# Estimates from a network trained on simulations for materials that may not exist

At the ML-r²SCAN level, TiAlCaN3 (132) (#63) shows an ionization potential of 4.16 eV.